monolayer SnS on W(110) / ML-r2SCAN+rVV10 / unrelaxed work of separation 3.77 J/m²